La3Fe4Rh2Si6 (space group I4/mmm)
functional: ML-DFT (r2SCAN)
maximum on-site magnetic moment: 2.29 μ_B

K2UHf2Se6 (space group C2/m, #12)
functional: ML-r2SCAN+rVV10
predicted band-gap energy (incl. SOC): 0.01 eV

FeAs2 (space group Imma, #74)
functional: ML-DFT (r2SCAN)
absolute value of the spin polarization at EF: 0.0 %

K2RaCd2O4 (space group C2/m)
functional: ML-hybrid DFT (HSE06)
predicted Eg^dir: 2.54 eV